PuZn5 in P6_322, #182 was studied in ML-DFT (r2SCAN), where its resistivity times mean free path equals 26.3 ×10⁻¹⁶ Ω m².